Estimates, from a fitted model

For each compound: ML-estimated ΔH_f [eV/at.]; ML-estimated volume per atom [Å³/atom]; ML-estimated Debye temperature [K]; ML-estimated thermal conductivity [W/(cm K)]; ML-estimated shear modulus [GPa]
Sr2VRuO6 | -2.54 11.97 433 0.0344 60
GaCo3 | -0.17 11.72 368 0.318 60
SmSb5O14 (P2_1/c, No. 14) | -1.90 12.48 431 0.0413 63
SrZn2O3 | -2.23 12.99 418 0.0364 54
W2Si0.98N0.02 (Pbcn) | -0.16 14.26 396 0.135 130
Y0.2Al0.8N | -1.64 11.46 695 0.052 90
Rb3BiS3 (R3c) | -1.08 33.4 147 0.0057 8
YRbCu3Te3S | -0.87 25.9 187 0.0082 17
LaAu3O6 | -1.13 14.07 279 0.0432 44
Hf2Pt | -0.89 19.46 229 0.125 58
Sr2Tm2Te5 | -1.72 33.8 186 0.0110 21
Rb9NdTi3I24 | -1.35 43.2 105 0.00341 5.3
OsBSe | -0.26 14.63 314 0.185 79
Te5Si0.82B2.18 (I4/mcm) | -0.02 27.1 176 0.0303 14
GaSe0.92S0.08 | -0.89 24.0 215 0.096 19
SeAl | -0.98 24.3 243 0.143 18
P2Zr3 | -1.38 18.34 368 0.085 70
Li2C2O5 | -1.88 9.67 522 0.0274 28
AlNi2 | -0.49 11.57 439 0.363 68
GaFe3P4 | -0.48 13.29 533 0.066 90
DyH3 | -0.63 9.58 428 0.065 55
Co2CuGe | -0.10 11.59 397 0.52 69
Sn5Pd2 | -0.40 21.9 226 0.245 31
Nd2O2Si2 (C2/m, No. 12) | -2.35 18.74 388 0.0332 55